Estimates, from a fitted model

Columns: ML-estimated optical dielectric constant; ML-estimated coefficient of thermal conductivity [W/(m K)]; ML-estimated melting point [K]
Ba$_{13}$Ge$_{6}$Sn$_{8}$As$_{22}$, 11.6 1.13 1274
NaV$_{2}$N$_{5}$, 7.9 8.7 1143
Pb$_{0.8}$In$_{0.2}$Te, 27.3 1.19 1098
Co(PSe$_{2}$)$_{2}$, 9.8 3.99 791
SrCl$_{2}$O$_{6}$, 2.52 1.69 626
tetragonal RbInTe$_{2}$ (I-42d), 5.9 1.01 992
Yb$_{2}$MgNb$_{2}$Pd$_{3}$O$_{12}$, 5.7 2.87 1709
LaBiO$_{3}$, 5.3 1.42 1631
Rb$_{2}$BaSe$_{2}$, 3.68 1.41 1278
Na$_{4}$In$_{3}$Sb$_{3}$Se$_{11}$, 7.0 0.66 847
GaO, 3.95 20.1 1619
Al$_{0.73}$In$_{0.27}$N, 4.63 20.1 2254
RbAgSe, 5.4 0.88 1096
KGaTe2, 6.5 1.27 1040
Re$_{2}$Bi$_{2}$Te$_{2}$S$_{5}$, 14.5 1.91 1116
Al$_{0.64}$In$_{0.13}$B$_{0.0575}$Ga$_{0.1725}$N, 4.55 8.2 2080
Ba$_{2}$Mg$_{2}$Co$_{12}$O$_{22}$, 5.5 4.12 1646
Nd0.9Er0.1AlO3 (Pnma), 4.08 5.4 2137
In$_{0.22}$Ga$_{0.78}$N, 5.3 32.8 1996
KCoCl3, 2.87 1.18 735
RbS$_{3}$, 4.05 1.12 585
LiInGeS$_{4}$, 4.95 2.43 1093
CdCo$_{2}$O$_{4}$ spinel, 5.7 7.8 1838
TmTiO3, 4.28 3.24 2384